Surrogate-model predictions

When a Ta–C defect pair (Ta_Hf–C_i) in ordered Hf0.5Zr0.5O2 (#7) (an ordered alloy) is calculated with surrogate HSE06, the Eb for Ta_Hf′ + C_i′′ ⇌ (Ta_Hf-C_i)′′′ (energy cost of separating the pair) is 0.82 eV.

We ran ML-HSE06 on Sn on Si's site next to Sn on Si's site in α-quartz SiO2 (P3221) and found that its Eb for Sn_Si′ + Sn_Si′ ⇌ (Sn_Si-Sn_Si)′′ (energy cost of separating the pair) is -0.32 eV.

When Nb on Mo's site next to interstitial Cr in 2H-MoS2 (P63/mmc) is calculated with surrogate HSE06, the Eb for Nb_Mo′ + Cr_i^• ⇌ (Nb_Mo-Cr_i)^× (energy cost of separating the pair) is 0.57 eV.

We ran estimated HSE06 on Ta on Ga's site next to a vacancy of Ga in CuAu-I ordered InGaAs2 (P-4m2) (an ordered alloy) and found that its Eb for Ta_Ga^•• + V_Ga′′ ⇌ (Ta_Ga-V_Ga)^× (energy cost of separating the pair) is 1.29 eV.

We ran ML-estimated HSE06 on a Mn–H defect pair (Mn_Hf–H_i) in o-HfO2 (#29) and found that its Eb for Fermi level at the host's own trapped hole's level (energy cost of separating the pair) is -0.33 eV.

We ran estimated HSE06 on a F–Be defect pair (F_O–Be_i) in monoclinic ZrO2 and found that its Eb for F_O^× + Be_i′ ⇌ (F_O-Be_i)′ (energy cost of separating the pair) is 0.61 eV.

When a Be–In defect pair (BeMg–InMg) in magnesium oxide MgO is calculated with ML-estimated HSE06, the Eb for Fermi level in the middle of the gap (energy cost of separating the pair) is 0.19 eV.

We ran ML-predicted HSE06 on a Cl–O defect pair (Cl_N–O_i) in h-BN and found that its Eb for Cl_N^• + O_i^× ⇌ (Cl_N-O_i)^• (energy cost of separating the pair) is 3.86 eV.

When a Cu–Lu defect pair (CuGa–LuGa) in β-Ga2O3 (#12) is calculated with surrogate HSE06, the Eb for neutral defects (energy cost of separating the pair) is 0.15 eV.

When a F–F defect pair (F_i–F_i) in cadmium telluride CdTe is calculated with ML-estimated HSE06, the Eb for neutral defects (energy cost of separating the pair) is 0.73 eV.

When a Hf–Zn defect pair (HfIn–ZnO) in indium gallium zinc oxide InGaZnO4 (#10) (an ordered alloy) is calculated with surrogate HSE06, the Eb for Hf_In^• + Zn_O^× ⇌ (Hf_In-Zn_O)^• (energy cost of separating the pair) is 0.3 eV.

We ran surrogate HSE06 on a C–Sn defect pair (CO–SnZn) in zinc oxide ZnO and found that its Eb for Fermi level in the middle of the gap (energy cost of separating the pair) is 1.21 eV.

We ran ML-predicted HSE06 on Hf on Ga's site next to In on Ga's site in zinc-blende GaP (F-43m) and found that its Eb for Fermi level at the valence band maximum (energy cost of separating the pair) is 0.03 eV.

We ran ML-estimated HSE06 on Pt on Si's site next to interstitial O in 4H-SiC (P63mc) and found that its Eb for Pt_Si′′ + O_i^× ⇌ (Pt_Si-O_i)′′ (energy cost of separating the pair) is 1 eV.

When a K–vacancy defect pair (KGa–VN) in gallium nitride GaN is calculated with estimated HSE06, the Eb for neutral defects (energy cost of separating the pair) is 4.78 eV.

We ran ML-HSE06 on Ge on Al's site next to Mn on Al's site in wurtzite AlN (P63mc) and found that its Eb for neutral defects (energy cost of separating the pair) is 3.54 eV.

When a Li–Zn defect pair (LiTi–ZnTi) in anatase TiO2 is calculated with ML-estimated HSE06, the Eb for Li_Ti′′′ + Zn_Ti′′ ⇌ (Li_Ti-Zn_Ti)′′′′′ (energy cost of separating the pair) is -0.49 eV.

We ran ML-predicted HSE06 on a Cu–P defect pair (CuGa–PAs) in gallium arsenide GaAs and found that its Eb for Cu_Ga′ + P_As^× ⇌ (Cu_Ga-P_As)′ (energy cost of separating the pair) is 0.16 eV.

We ran surrogate HSE06 on an In–Mg defect pair (InC–MgC) in cubic diamond (C) and found that its Eb for neutral defects (energy cost of separating the pair) is 6.53 eV.

When a B–Ge defect pair (B_Ge–Ge_i) in zinc blende Si0.5Ge0.5 (#216) (an ordered alloy) is calculated with ML-estimated HSE06, the Eb for Fermi level in the middle of the gap (energy cost of separating the pair) is 1.16 eV.

When a F–vacancy defect pair (FTe–VZn) in zinc telluride ZnTe is calculated with surrogate HSE06, the Eb for Fermi level at the conduction band minimum (energy cost of separating the pair) is -0.06 eV.

When interstitial S next to interstitial vanadium (V, which isn't a vacancy) in 2H-WS2 (P63/mmc) is calculated with ML-estimated HSE06, the Eb for Fermi level at the valence band maximum (energy cost of separating the pair) is 0.62 eV.

When a N–Li defect pair (N_Ge–Li_i) in Ge is calculated with surrogate HSE06, the Eb for neutral defects (energy cost of separating the pair) is 1.35 eV.

When Ag on Si's site next to interstitial Si in diamond cubic Si (Fd-3m) is calculated with estimated HSE06, the Eb for Ag_Si′ + Si_i^× ⇌ (Ag_Si-Si_i)′ (energy cost of separating the pair) is 2.84 eV.